Estimates from a network trained on simulations for real and hypothetical materials (not calculations):

We ran ML-HSE06+SOC on the Mg$_{0.375}$Cd$_{0.0625}$Zn$_{0.5625}$O/Al$_{0.375}$Ga$_{0.625}$N interface (substrate: ZnO(0001)) and found that its estimated energy gap of Mg$_{0.375}$Cd$_{0.0625}$Zn$_{0.5625}$O is 3.21 eV.
When NbSe$_{2}$Cl$_{2}$ (C2/m, no. 12) (T/K = 300) is calculated with ML-r²SCAN+rVV10, the phonon frequency below which 50% of the heat is carried is 39.9 cm-1.
We ran ML-r²SCAN shifted to the HSE06 gap on RaAl$_{2}$Ti$_{2}$O$_{8}$ (P6$_{3}$, no. 173) and found that its refractive index for 589 nm light polarised normal to the c axis is 1.75.
We ran ML-r²SCAN on CoNi$_{2}$Pt$_{3}$ (Cmmm, no. 65) and found that its DOS at the Fermi level is 0.90 per eV per atom.
We ran ML-r²SCAN on ZrAg$_{2}$Zn (P4/mmm, no. 123) and found that its lowest plasmon energy is 11.7 eV.
We ran ML-r²SCAN on CaHf$_{5}$Ru$_{4}$ (P4/mmm, no. 123) and found that its C$_{abs}$/V of a small sphere in water (700–1350 nm) is 4.66 μm²/μm³.
When Sr$_{4}$ScTa$_{2}$AlO$_{12}$ (P$\bar{6}$m2, no. 187) is calculated with ML-r²SCAN+SOC, the band gap E$_{g}$ including spin-orbit coupling (r2SCAN) is 3.41 eV.
We ran ML-r²SCAN on Y5PtTi2 (Pbam) and found that its product of resistivity and electron mean free path along the most favourable axis is 27.6 ×10⁻¹⁶ Ω m².
We ran ML-r²SCAN with HSE06's shift on amorphous Ta67Hf25Zn4Nb4 oxide (remark: a learned potential made the glass; this method failed a lab check) and found that its index of refraction (n) for 633 nm light is 2.100.
We ran ML-r²SCAN on Sc$_{2}$Mo$_{2}$C$_{3}$ (C2/m, no. 12) and found that its total DOS at the Fermi energy is 0.303 per eV per atom.
When Hf$_{4}$SnZn (Cmmm, no. 65) is calculated with ML-r²SCAN+rVV10, the E is 127 GPa.
When ZrTi2O6 (C2/m) is calculated with ML-r²SCAN and HSE06, the intensity of the strongest IR band is 3497 km/mol.